Approximate values from a learned model for known or invented materials (not simulated directly):

Task: estimate the ML-r2SCAN+rVV10 result for tetragonal CuAl2(211) deposited on cubic InP(111)B (remark: this method failed a lab check).
Answer: work of separation 1.76 J/m²

Task: estimate the ML-r2SCAN+rVV10 result for cubic CoSi2(111) deposited on orthorhombic Bi2TeO5(100) (remark: this method failed a lab check).
Answer: work of separation 1.03 J/m²

Task: estimate the ML-r2SCAN+rVV10 result for cubic YH2(111) deposited on tetragonal Cu2CdGeSe4(001) (remark: this method failed a lab check).
Answer: work of separation 1.39 J/m²

Q: What does ML-r2SCAN+rVV10 give for Pm-3m TmMg(111) on P63/mmc MoSe2(0001) (remark: this method failed a lab check)?
A: The work of separation is 1.27 J/m².

Q: What does ML-r2SCAN+rVV10 give for body-centered cubic Li(110) deposited on trigonal ZrS2(0001) (remark: this method failed a lab check)?
A: The work of separation is 1.60 J/m².

Q: What does ML-r2SCAN+rVV10 give for Cmc21 Ca3Ti2O7(100) on Pcca BiGaO3(100), fit 2 (remark: this method failed a lab check)?
A: The work of separation is 1.67 J/m².

Task: estimate the ML-r2SCAN+rVV10 result for cubic KCl(100) deposited on NaCl-type LuN(100) (remark: this method failed a lab check).
Answer: work of separation 0.34 J/m²

Task: estimate the ML-r2SCAN+rVV10 result for cubic InAs(110) deposited on monoclinic AlGa3N4(010) [wurtzite (11-20)] (remark: this method failed a lab check).
Answer: work of separation 0.90 J/m²

Q: What does ML-r2SCAN+rVV10 give for cubic CdTe(110) deposited on monoclinic HfZrO4(001) [ferroelectric hafnia (100)] (remark: this method failed a lab check)?
A: The work of separation is 0.41 J/m².

Task: estimate the ML-r2SCAN+rVV10 result for cubic PtAl(100) deposited on cubic RbMnF3(111) (remark: this method failed a lab check).
Answer: work of separation 1.15 J/m²

Q: What does ML-r2SCAN+rVV10 give for antifluorite Na2O(111) deposited on orthorhombic HfSi2(021) (remark: this method failed a lab check)?
A: The work of separation is 0.71 J/m².

Task: estimate the ML-r2SCAN+rVV10 result for tetragonal WSi2(001) deposited on cubic Ir(110) (remark: this method failed a lab check).
Answer: work of separation 5.65 J/m²